These calculated values have been blurred a little, so none is exact

approximate HSE predicts that the Al_Si–Be_Si pair in 4H-silicon carbide (P6_3mc) has an Eb (energy released on pairing) for (Al_Si-Be_Si)^{×} from Al_Si^{×} + Be_Si^{×} of 0 eV.

approximate HSE predicts that the S_Si–F_i pair in diamond cubic silicon has an Eb (energy released on pairing) for EF = Ev + Eg/2 of 1.55 eV.